| crystal | space group | case | method | remark | result |
|---|---|---|---|---|---|
| (112) tetragonal Mg2SeO surface | P-4m2 | - | ML-r²SCAN | - | γ_surf 0.75 J/m^2 |
| non-crystalline Nb0.57Si0.34Y0.09Ox | - | - | ML-r²SCAN+rVV10 | a learned potential made the glass | per-atom formation energy -2.96 eV/atom |
| Ru3GeAlSi3 | R3 | (11-20) surface | ML-RPBE | - | C adsorption energy (RPBE) 2.75 eV |
| (103) tetragonal Ce2Ni5B4 surface | P42/n | - | ML-RPBE | - | C adsorption energy (RPBE) 1.71 eV |